Neural-network predictions for materials that may not exist (not simulated directly):

Task: estimate the ML-DD-r2SCANH with spin-orbit coupling result for orthorhombic Sn$_2$Ti$_3$O$_{10}$ (Cmm2, no. 35).
Answer: predicted E$_{gap}$ 3.92 eV

Q: What does ML-HSE06 give for triclinic MoSc$_{22}$SnTe$_{24}$S$_{24}$ (P1, no. 1)?
A: The predicted E$_{gap}$ is 0.85 eV.

Task: estimate the ML-HSE06 result for monoclinic TcBaCl$_6$ (C2/c, no. 15).
Answer: predicted E$_{gap}$ 3.07 eV

Q: What does ML-HSE06 give for orthorhombic Mg$_2$KRbF$_6$ (Amm2, no. 38)?
A: The predicted E$_{gap}$ is 9.09 eV.

Q: What does ML-HSE06 give for orthorhombic EuAgBr$_3$ (Cmcm, no. 63)?
A: The predicted E$_{gap}$ is 2.32 eV.

Q: What does ML-HSE06 give for monoclinic Rb$_8$Ge$_6$Te$_5$S$_2$O$_{26}$ (Cc, no. 9)?
A: The predicted E$_{gap}$ is 4.12 eV.

Task: estimate the ML-HSE06 result for monoclinic InAgBaSe$_3$ (P2$_1$/m, no. 11).
Answer: predicted E$_{gap}$ 1.28 eV

Task: estimate the ML-G0W0 with spin-orbit coupling result for rhombohedral Fe$_{15}$Sc$_{16}$BiO$_{48}$ (R3, no. 146).
Answer: predicted E$_{gap}$ 2.43 eV

Q: What does ML-HSE06 give for trigonal Mo$_2$NaTl$_3$O$_8$ (P$\bar{3}$m1, no. 164)?
A: The predicted E$_{gap}$ is 4.46 eV.

Task: estimate the ML-HSE06 result for trigonal GdNa$_3$Sb$_2$O$_6$ (P$\bar{3}$m1, no. 164).
Answer: predicted E$_{gap}$ 3.68 eV

Q: What does ML-G0W0 with spin-orbit coupling give for rhombohedral Sr$_5$Te$_4$S (R3m, no. 160)?
A: The predicted E$_{gap}$ is 3.15 eV.

Q: What does ML-HSE06 give for hexagonal CaZnY (P$\bar{6}$2m, no. 189)?
A: The predicted E$_{gap}$ is 0.00 eV.

Q: What does ML-HSE06 give for orthorhombic RhCoSb$_6$ (Pmmn, no. 59)?
A: The predicted E$_{gap}$ is 0.00 eV.

Task: estimate the ML-HSE06 result for triclinic TaAg$_2$XeF$_{11}$ (P1, no. 1).
Answer: predicted E$_{gap}$ 2.06 eV

Task: estimate the ML-HSE06 result for orthorhombic KNaAl$_2$O$_9$P$_2$ (Pnma, no. 62).
Answer: predicted E$_{gap}$ 6.74 eV

Q: What does ML-HSE06 give for monoclinic In$_2$ScN$_3$ (C2/c, no. 15)?
A: The predicted E$_{gap}$ is 2.07 eV.